Estimates for ideal, clean interfaces

α-W(100) grown on ScTaO4(010) / ML-predicted r²SCAN+rVV10 (remark: this method failed a lab check: work of separation) / work of separation: 2.1 J/m2